Estimates, from a fitted model

For each compound: ML-estimated bandgap [eV]; ML-estimated Debye temperature [K]; ML-estimated formation energy [eV/atom]; ML-estimated melting point [kelvins]
Li13As4N10Cl3 (Fm-3m) = 3.90, 493, -0.76, 1126
ScCuO$_{0.5}$S$_{1.5}$ = 2.11, 358, -1.81, 1599
Ba$_{4}$WN$_{4}$Cl$_{2}$ = 2.74, 196, -1.56, 1447
Cu$_{2}$O$_{0.86}$N$_{0.14}$ = 2.31, 184, -0.46, 1418
Ba$_{0.98}$Sn$_{0.02}$Nb$_{2}$O$_{6}$ = 3.45, 411, -3.06, 1851
La$_{2}$CoPO$_{6}$ = 2.49, 427, -3.06, 1858
InSn$_{3}$S$_{4}$Cl = 1.67, 206, -0.65, 935
Dy$_{0.01}$Er$_{0.99}$ZnO$_{3}$ (Pnma) = 4.10, 416, -2.85, 1875
Cs2SeI6 = 1.30, 103, -0.77, 714
Al$_{0.05}$Fe$_{1.95}$GeO$_{5}$ = 2.49, 531, -1.80, 1567
Cu$_{2}$RhBr$_{6}$O = 1.15, 149, -0.54, 592
Cs2Sb0.38Bi0.62AgBr6 = 2.15, 138, -1.24, 813
TlInGeSe$_{4}$ = 1.83, 161, -0.49, 880
CeSb$_{0.8}$As$_{0.2}$Se$_{2}$O = 0.67, 215, -1.77, 1272
Cs$_{7}$Ce$_{3}$Zn$_{3}$Se$_{11}$ = 2.42, 154, -1.62, 1329
SnS1.89Se0.11 (P-3m1) = 2.06, 226, -0.52, 1011